crystal, space group, method, average sound velocity [km/s]
ZnPtMg6, I4/mmm, ML-r²SCAN, 2.73